Machine-learning estimates for real and hypothetical materials.

Task: estimate the ML-r²SCAN shifted to the HSE06 gap result for TlGa(BO$_3$)$_2$ (R$\bar{3}$, No. 148).
Answer: energy at which direct absorption first reaches 1 per micrometre 4.18 eV

Q: What does ML-r²SCAN+rVV10 shifted to the HSE06 gap give for the potassium protactinium selenide K$_5$PaSe$_5$ (C2/m, No. 12)?
A: The energy at which direct absorption first reaches 1 per micrometre is 2.75 eV.

Q: What does ML-r²SCAN shifted to the HSE06 gap give for Li2Ba2Nb4O13 (I4/mmm)?
A: The energy at which direct absorption first reaches 1 per micrometre is 3.82 eV.

Task: estimate the ML-r²SCAN+rVV10 shifted to the HSE06 gap result for NaPaCdSb$_2$TeSe$_6$ (R3, No. 146).
Answer: energy at which direct absorption first reaches 1 per micrometre 1.78 eV